hexagonal Sm(0001)/cubic CaCl2(111) / ML-r²SCAN+rVV10 (remark: this method failed a lab check) / work of separation 0.7 J m⁻²
1L-Bi2Te3 on an Y(0001) electrode / ML-r²SCAN+rVV10 with HSE06 band edges (remark: this method failed a lab check) / n-type barrier height -0.7 eV
Y11Sb3O24 [P1] / ML-r²SCAN / incompressibility 152 GPa
(Sr,Sm)O_x-inserted amorphous SiO2/HfO2 (inserted cations: 75% Sr, 25% Sm) / ML-r²SCAN (remark: a learned potential made the glass; this method failed a lab check; the HfO2 is largely crystalline) / ΔV_th -1.03 V
Sr2ScTaO6 [I-42d] / ML-r²SCAN / high-frequency dielectric constant ε_∞ 4.3
AuSbO4 [Cc] / ML-r²SCAN / effective mass (holes) 3 m_e
InGaAs (In fraction 0.8125)–InAlAs (In fraction 0.5) heterointerface, pseudomorphic on InP(001) / ML-HSE06 + SOC (remark: this method failed a lab check) / conduction-band edge of In0.5Al0.5As above that of In0.8125Ga0.1875As 0.7 eV
Hf3Zn12IrAu8 [Imm2], (114) surface / ML-r²SCAN / work function Φ 4.5 eV